Predictions of a model fitted to DFT for known or invented materials (not simulated directly):

At the ML-r2SCAN+U level, HgCdV4O12 (space group P-1) shows an estimated band-gap energy of 2.59 eV.